Y₄Hf₈SiN₁₆ (space group P2₁/c, #14) was studied in ML-r2SCAN, where its me* equals 0.6 m_0.